Rough figures, taken from calculations and perturbed at random

Calculations on a nearest-neighbor Zr$_\text{Si}$–C$_\text{O}$ pair in quartz (SiO$_{2}$) [P3$_{2}$21, No. 154] with approximate HSE06 hybrid DFT (remark: C_O–Zr_Si(+4) has rearranged away from the named sites; C_O–Zr_Si(+4) may not be converged; the host may rearrange around C_O–Zr_Si(+4); a lower state of C_O–Zr_Si(+4) may be missing) yield a binding energy of the complex (positive = bound) for Fermi energy at the valence band edge of 2.79 eV.
With approximate HSE06 hybrid DFT, we obtain for a nearest-neighbor Si$_\text{Zr}$–Ga$_\text{Zr}$ pair in baddeleyite (ZrO$_{2}$) (remark: the host may rearrange around Ga_Zr–Si_Zr(+2); the host may rearrange around Ga_Zr(+1)) a binding energy of the complex (positive = bound) for (Ga$_\text{Zr}$-Si$_\text{Zr}$)$^{••}$ formed from Ga$_\text{Zr}^{•}$ + Si$_\text{Zr}^{•}$ of 0.32 eV.
With approximate HSE06 hybrid DFT, we obtain for a nearest-neighbor C$_\text{i}$–N$_\text{C}$ pair in C [Fd$\bar{3}$m, No. 227] a binding energy of the complex (positive = bound) for (N$_\text{C}$-C$_\text{i}$)′ formed from N$_\text{C}^{×}$ + C$_\text{i}$′ of 5.87 eV.
Calculations on a nearest-neighbor Mg$_\text{Hf}$–C$_\text{O}$ pair in ferroelectric orthorhombic HfO$_{2}$ with approximate HSE06 hybrid DFT (remark: the host may rearrange around C_O(+4)) yield a binding energy of the complex (positive = bound) for (C$_\text{O}$-Mg$_\text{Hf}$)$^{••}$ formed from C$_\text{O}^{••••}$ + Mg$_\text{Hf}$′′ of 3.44 eV.